{"formula": "tetragonal La3Fe", "sg": "I4/mmm", "xc": "ML-PBEsol", "room-temperature resistivity [μΩ·cm]": 116}
{"formula": "W2C", "sg": "Pbcn", "xc": "ML-PBEsol+SOC", "room-temperature resistivity [μΩ·cm]": 36.8}
{"formula": "monoclinic Y3Se4", "sg": "C2/m", "xc": "ML-r²SCAN", "room-temperature resistivity [μΩ·cm]": 45.4}
{"formula": "tetragonal Ni5GeB", "sg": "P4/mmm", "xc": "ML-r²SCAN", "room-temperature resistivity [μΩ·cm]": 17.5}
{"formula": "orthorhombic ZnHfErSi2", "sg": "Cmcm", "xc": "ML-PBEsol", "room-temperature resistivity [μΩ·cm]": 27.2}
{"formula": "rhombohedral Cu8PdCa3", "sg": "R3m", "xc": "ML-r²SCAN", "room-temperature resistivity [μΩ·cm]": 14.7}
{"formula": "Sc3GeS2", "sg": "Immm", "xc": "ML-PBEsol", "room-temperature resistivity [μΩ·cm]": 17.0}
{"formula": "trigonal Co4V2Mn2As2P3", "sg": "P3", "xc": "ML-PBEsol", "room-temperature resistivity [μΩ·cm]": 153}
{"formula": "tetragonal BiZr5P2", "sg": "I4/mcm", "xc": "ML-PBEsol", "room-temperature resistivity [μΩ·cm]": 64}
{"formula": "CsRb7Br2", "sg": "R-3m", "xc": "ML-r²SCAN", "room-temperature resistivity [μΩ·cm]": 12.6}
{"formula": "monoclinic Sc3ReMoTaCs", "sg": "P21/m", "xc": "ML-r²SCAN", "room-temperature resistivity [μΩ·cm]": 73}
{"formula": "tetragonal AlGa2Zr", "sg": "I4/mmm", "xc": "ML-r²SCAN", "room-temperature resistivity [μΩ·cm]": 12.6}